Estimated by a model fitted to DFT

formula & functional & remark & work of separation [J/m²] \\
\hline
orthorhombic GdScO3(110) with a rhombohedral PtCoO2(0001) overlayer & ML-predicted r²SCAN+rVV10 & this method failed a lab check: work of separation & 2.63 \\
tetragonal La2BiO2(103) with a cubic TiRe(100) overlayer & ML-predicted r²SCAN+rVV10 & - & 2.25 \\
tetragonal BaMoO4(112) with a cubic Rh(110) overlayer & ML-predicted r²SCAN+rVV10 & this method failed a lab check: work of separation & 1.17 \\
orthorhombic Ag3Sn(100) with an orthorhombic MoGe2(001) overlayer & ML-predicted r²SCAN+rVV10 & - & 2.2 \\
rhombohedral CaCO3(0001) with a tetragonal NbRu(110) overlayer & ML-predicted r²SCAN+rVV10 & this method failed a lab check: work of separation & 1.13 \\
orthorhombic Sr2Si(100) with an orthorhombic BiGaO3(100) overlayer & ML-predicted r²SCAN+rVV10 & - & 1.59 \\
rhombohedral Th3N4(0001) with a tetragonal Sm2O2Te(101) overlayer & ML-predicted r²SCAN+rVV10 & - & 1.16 \\
Im-3m K(110) on Fm-3m ZrB12(111) & ML-predicted r²SCAN+rVV10 & - & 1.73 \\
tungsten carbide-type TaN(10−10) covered by CuAu(101) & ML-predicted r²SCAN+rVV10 & this method has passed no lab check, and failed one on pairs that react & 1.37 \\
Fm-3m Co(111) on C2/m TiO(001) & ML-predicted r²SCAN+rVV10 & - & 2.97 \\
LiCl(001) covered by Ag(111) & ML-predicted r²SCAN+rVV10 & this method failed a lab check: a work of adhesion's change between two substrates & 0.37 \\
tetragonal SnO(001) with an orthorhombic SiSe2(010) overlayer & ML-predicted r²SCAN+rVV10 & - & 0.19 \\
monoclinic BaO2H2(001) with a cubic Mo(111) overlayer & ML-predicted r²SCAN+rVV10 & this method failed a lab check: work of separation & 1.13 \\
tetragonal CuPN2(101) with a tetragonal Nb3B2(110) overlayer & ML-predicted r²SCAN+rVV10 & this method failed a lab check: work of separation & 3.63 \\
tetragonal BaWO4(001) with an orthorhombic Cr3C2(001) overlayer & ML-predicted r²SCAN+rVV10 & this method failed a lab check: work of separation & 1.68 \\
Immm Nb3B4(001) on P42/mnm MgSb2O6(100) & ML-predicted r²SCAN+rVV10 & this method failed a lab check: work of separation & 3.82 \\